Estimates, from a fitted model

# ML-estimated Debye θ [K]; ML-estimated total thermal conductivity [W/(cm K)]
ScSiW3, 366 0.17
Te0.9Ge0.1O2, 269 0.017
Ti3Cu3Sn4 intermetallic, 331 0.030
GdNi2.9Co0.1 intermetallic, 303 0.15
niobium cobalt arsenide NbCoAs, 390 0.066
lutetium copper phosphide LuCuP2, 303 0.23
lutetium cobalt nitride LuCoN2, 413 0.19
titanium antimonide Ti3Sb2, 276 0.033
Ga13Eu intermetallic (Fm-3c), 259 0.16
ytterbium silver tin germanide YbAgSn0.06Ge0.94, 220 0.045
V3Re7 intermetallic, 343 0.15
Eu2Si3S, 308 0.027
indium cobalt platinum oxide InCoPtO6, 423 0.09
tantalum tin antimonide TaSnSb2, 256 0.13
Cr0.38Ru0.62 intermetallic, 424 0.19
K3PMo2O6, 348 0.030